iodide sodalite (Al<sub>3</sub>Na<sub>4</sub>Si<sub>3</sub>O<sub>12</sub>I)
functional: ML-r²SCAN + spin-orbit coupling
conduction band spin splitting parameter α<sub>c</sub>: 0.0059 eV Å

Ni<sub>3</sub>Rb<sub>2</sub>Se<sub>4</sub> (Fmmm)
functional: ML-r²SCAN + spin-orbit coupling
conduction band spin splitting parameter α<sub>c</sub>: 0.0000 eV Å

ZnTeO<sub>4</sub> (Pbcn)
functional: ML-r²SCAN + spin-orbit coupling
conduction band spin splitting parameter α<sub>c</sub>: 0.0000 eV Å

Bi<sub>3</sub>GaO<sub>4</sub>Cl<sub>4</sub> (Amm2)
functional: ML-r²SCAN + spin-orbit coupling
conduction band spin splitting parameter α<sub>c</sub>: 0.6102 eV Å

Zn2PaN3 (Immm)
functional: ML-r²SCAN + spin-orbit coupling
conduction band spin splitting parameter α<sub>c</sub>: 0.0000 eV Å

PbSr<sub>2</sub>O<sub>4</sub> (I4/mmm)
functional: ML-r²SCAN + spin-orbit coupling
conduction band spin splitting parameter α<sub>c</sub>: 0.0000 eV Å

SnCO<sub>3</sub> (R-3c)
functional: ML-r²SCAN + spin-orbit coupling
conduction band spin splitting parameter α<sub>c</sub>: 0.0000 eV Å

C<sub>18</sub>H<sub>20</sub>O<sub>4</sub> (Ima2)
functional: ML-r²SCAN + spin-orbit coupling
conduction band spin splitting parameter α<sub>c</sub>: 0.0013 eV Å

CuBr<sub>2</sub> (P-3m1)
functional: ML-r²SCAN + spin-orbit coupling
conduction band spin splitting parameter α<sub>c</sub>: 0.0000 eV Å

Pd2SeI2 (I41/amd)
functional: ML-r²SCAN + spin-orbit coupling
conduction band spin splitting parameter α<sub>c</sub>: 0.0000 eV Å

Si<sub>12</sub>H<sub>44</sub>Cl<sub>12</sub>In<sub>2</sub>N<sub>6</sub>O<sub>4</sub> (P-1)
functional: ML-r²SCAN + spin-orbit coupling
conduction band spin splitting parameter α<sub>c</sub>: 0.0000 eV Å

Hg<sub>2</sub>Sn<sub>5</sub>Li<sub>3</sub>Br<sub>3</sub>F<sub>18</sub> (P-1)
functional: ML-r²SCAN + spin-orbit coupling
conduction band spin splitting parameter α<sub>c</sub>: 0.0000 eV Å

Sn<sub>2</sub>MgRb<sub>3</sub>Cl<sub>9</sub> (P-3m1)
functional: ML-r²SCAN + spin-orbit coupling
conduction band spin splitting parameter α<sub>c</sub>: 0.0000 eV Å

RaTiF6 (R-3m)
functional: ML-r²SCAN + spin-orbit coupling
conduction band spin splitting parameter α<sub>c</sub>: 0.0000 eV Å

MoY<sub>2</sub>O<sub>6</sub> (Immm)
functional: ML-r²SCAN + spin-orbit coupling
conduction band spin splitting parameter α<sub>c</sub>: 0.0000 eV Å

Zn<sub>15</sub>Mg<sub>5</sub>Cs<sub>4</sub>H<sub>44</sub> (P2<sub>1</sub>)
functional: ML-r²SCAN + spin-orbit coupling
conduction band spin splitting parameter α<sub>c</sub>: 0.0865 eV Å

Rb<sub>3</sub>HSe<sub>2</sub>O<sub>8</sub> (P31m)
functional: ML-r²SCAN + spin-orbit coupling
conduction band spin splitting parameter α<sub>c</sub>: 0.0540 eV Å

BaPF<sub>10</sub>B (Pnma)
functional: ML-r²SCAN + spin-orbit coupling
conduction band spin splitting parameter α<sub>c</sub>: 0.0000 eV Å

Ag<sub>2</sub>Se (Pn-3m)
functional: ML-r²SCAN + spin-orbit coupling
conduction band spin splitting parameter α<sub>c</sub>: 0.0000 eV Å

ScCoMg<sub>3</sub>O<sub>6</sub> (R-3c)
functional: ML-r²SCAN + spin-orbit coupling
conduction band spin splitting parameter α<sub>c</sub>: 0.0000 eV Å

GaH<sub>2</sub>Br<sub>5</sub> (P1)
functional: ML-r²SCAN + spin-orbit coupling
conduction band spin splitting parameter α<sub>c</sub>: 0.1164 eV Å

Ag3Ga2InSe6 (I-4)
functional: ML-r²SCAN + spin-orbit coupling
conduction band spin splitting parameter α<sub>c</sub>: 0.1218 eV Å

ZnAsO<sub>2</sub>Cl (P2<sub>1</sub>2<sub>1</sub>2<sub>1</sub>)
functional: ML-r²SCAN + spin-orbit coupling
conduction band spin splitting parameter α<sub>c</sub>: 0.1439 eV Å

Si<sub>10</sub>H<sub>13</sub>Br<sub>2</sub>O<sub>7</sub>Re (P-1)
functional: ML-r²SCAN + spin-orbit coupling
conduction band spin splitting parameter α<sub>c</sub>: 0.0000 eV Å

Zr<sub>7</sub>Ba<sub>2</sub>O<sub>16</sub> (R-3)
functional: ML-r²SCAN + spin-orbit coupling
conduction band spin splitting parameter α<sub>c</sub>: 0.0000 eV Å

C<sub>26</sub>H<sub>20</sub>Ti<sub>2</sub>O<sub>8</sub> (P2/c)
functional: ML-r²SCAN + spin-orbit coupling
conduction band spin splitting parameter α<sub>c</sub>: 0.0000 eV Å

Au<sub>2</sub>Cs<sub>8</sub>O<sub>3</sub> (C2/m)
functional: ML-r²SCAN + spin-orbit coupling
conduction band spin splitting parameter α<sub>c</sub>: 0.0000 eV Å

YBa<sub>2</sub>F<sub>7</sub> (P2<sub>1</sub>/c)
functional: ML-r²SCAN + spin-orbit coupling
conduction band spin splitting parameter α<sub>c</sub>: 0.0000 eV Å

Ga<sub>8</sub>Y<sub>2</sub>Te<sub>6</sub>S<sub>5</sub> (P2<sub>1</sub>/c)
functional: ML-r²SCAN + spin-orbit coupling
conduction band spin splitting parameter α<sub>c</sub>: 0.0000 eV Å

Y2Ti3Mo5O24 (P1)
functional: ML-r²SCAN + spin-orbit coupling
conduction band spin splitting parameter α<sub>c</sub>: 0.0609 eV Å

MoZrCaO<sub>6</sub> (P-31c)
functional: ML-r²SCAN + spin-orbit coupling
conduction band spin splitting parameter α<sub>c</sub>: 0.0000 eV Å

Rb<sub>4</sub>OF<sub>2</sub> (Pbam)
functional: ML-r²SCAN + spin-orbit coupling
conduction band spin splitting parameter α<sub>c</sub>: 0.0000 eV Å